Rough figures, taken from calculations and perturbed at random

{"formula": "C", "sg": "Fd-3m", "case": "nearest-neighbor pair of the C vacancy and Mg in place of one C atom", "xc": "approximate HSE06", "remark": "Mg_C–v_C(-3) may not be converged", "charge transition level (-2/-3) below the conduction band minimum [eV]": 1.03}
{"formula": "wurtzite GaN", "case": "Mn_Ga substitutional defect immediately neighbouring one Ca atom in place of a host Ga atom", "xc": "approximate HSE06", "ε(-1/-2) measured down from the conduction band edge [eV]": 0.74}
{"formula": "HfO2", "sg": "Pca21", "case": "V_Hf vacancy paired with a missing O atom", "xc": "approximate HSE06", "remark": "the host may rearrange around v_Hf–v_O(0)", "transition level below conduction band (0/-2) [eV]": 4.75}
{"formula": "germanium", "case": "complex of S on the Ge site and an extra, interstitial H atom", "xc": "approximate HSE06", "remark": "at or just beyond a band edge in HSE06", "CBM-referenced depth of ε(+1/-1) [eV]": -0.28}
{"formula": "tetragonal SrTiO3", "case": "Fe-on-Ti substitution immediately neighbouring the O monovacancy", "xc": "approximate HSE06", "remark": "sensitive to the host's soft mode; the perfect host can distort, which the reference lacks", "energy of the +3/+2 transition below the conduction band bottom [eV]": 3.56}